Estimates, from a fitted model

# ML-estimated in-plane lattice constant [Å]; ML-estimated Debye temperature [kelvin]; ML-estimated hardness [GPa]; ML-estimated atomic volume [Å³]
Pt2.1Mn0.9Sn0.75As0.25 (P6_3/mmc): 5.831, 203, 4.0, 16.4
BaGa10Ni4Pb2 (Im-3): 8.10, 277, 4.8, 17.8
AlH9C3 (P4_2/n): 10.64, 334, 1.6, 10.0
K2V2NiO7 (P-421m): 7.46, 340, 3.7, 15.8
Nd2Ti2Se7 (Fd-3m): 9.93, 247, 2.7, 23
Pb2(PO3)N (P321): 9.01, 220, 2.9, 16.3
CeZn3Ni2 (P6/mmm): 5.419, 309, 5.2, 16.0
Na3Ag2Si3 (P42/nnm): 6.52, 282, 2.7, 22
Ta3Se4 (P6_3/m): 10.55, 237, 4.5, 21
Ni3Ge2S1.89Se0.11 (R-3m): 6.39, 319, 3.8, 14.7
Pt0.63Ru0.37 (P6_3/mmc): 2.976, 353, 1.5, 14.5
FeInAlTe4 (I-42m): 6.36, 190, 2.1, 31
CsTaF6 (R-3): 7.97, 145, 1.4, 18.0
RhYSe (P213): 5.901, 267, 4.4, 19.8
RbEu(FeP)4 (P4/mmm): 3.898, 343, 6.3, 17.8
RbVMnF6 (Fd-3m): 9.38, 321, 3.8, 15.0
CuMn2P2 (I4/mmm): 3.809, 392, 5.7, 13.6
CoHg(OCN)4 (I-4): 11.14, 207, 2.5, 16.4
Co2MnSi0.93Sb0.07 (Fm-3m): 5.715, 499, 8, 11.3
Sc4Ge6Ir7 (Im-3m): 8.17, 327, 10, 15.7
Ba5In4P5 (P4nc): 8.35, 213, 2.9, 30
GdMn4In8 (I4/mmm): 8.65, 243, 3.2, 20
SmCdPd4 (F-43m): 7.36, 255, 4.6, 17.7
ZnIn1.85K0.15Se4 (I-4): 5.891, 202, 2.0, 27
Pr1.7Ce0.3Mn17C1.77 (R-3m): 8.84, 376, 7.0, 13.7
BaCu9Cd4 (I4/mcm): 9.18, 253, 4.8, 16.3
cubic Laves phase EuIr2: 7.56, 215, 3.7, 18.3
Ce0.17Ir0.83 (R-3m): 5.456, 251, 5.3, 17.4
MnSbRh2.04 (I4/mmm): 4.433, 299, 4.6, 15.1
Nb2B0.67AsC0.33 (P6_3/mmc): 3.393, 497, 8, 14.2
CsCrF6 (R-3): 7.57, 165, 1.9, 17.3
Ti5AlGe2 (I4/mcm): 8.50, 462, 10, 16.3